At the ML-r2SCAN level, YbPr2O4Br in P4/mmm shows an electron mass (in the ab plane) of 26 m_e. At the ML-r2SCAN level, C1 F2 N2 Y2 in P-3m1 shows an electron mass (in the ab plane) of 0.8 m_e. According to ML-r2SCAN, Al2 O8 Rh2 S1 Zn3 in R-3c has an electron mass (in the ab plane) of 0.7 m_e. According to ML-r2SCAN, O3 Tm2 in P-3m1 has an electron mass (in the ab plane) of 0.6 m_e. According to ML-r2SCAN+rVV10, Au1 In1 Te2 in I-42m has an electron mass (in the ab plane) of 0.24 m_e. According to ML-r2SCAN, As2 Co1 Gd2 O2 Zn1 in P-4m2 has an electron mass (in the ab plane) of 0.9 m_e. According to ML-r2SCAN+rVV10, K3Cr3SnS8 in R-3m has an electron mass (in the ab plane) of 0.5 m_e. At the ML-r2SCAN level, Co1 H8 Mg2 Na1 in P-3m1 shows an electron mass (in the ab plane) of 0.5 m_e. At the ML-r2SCAN+rVV10 level, Br6 Cs1 In1 Mg1 in P312 shows an electron mass (in the ab plane) of 0.8 m_e. At the ML-r2SCAN+U level, Ca1 O4 Sr2 in I4/mmm shows an electron mass (in the ab plane) of 0.8 m_e. At the ML-r2SCAN level, Ba12 Be3 O36 Ru8 Sr1 in P-3m1 shows an electron mass (in the ab plane) of 4 m_e. According to ML-r2SCAN, Ca1 Cr1 Ir1 O6 in P-31c has an electron mass (in the ab plane) of 2.7 m_e. According to ML-r2SCAN+U, Cd1 Mo1 O9 Sr2 U1 in R3 has an electron mass (in the ab plane) of 16 m_e. At the ML-r2SCAN level, PdSF6 in R-3 shows an electron mass (in the ab plane) of 9 m_e. According to ML-r2SCAN+U, Cr1 Ga3 O6 in R-3 has an electron mass (in the ab plane) of 0.6 m_e. According to ML-r2SCAN, Rb2NaLaTi5O12 in R3 has an electron mass (in the ab plane) of 4 m_e.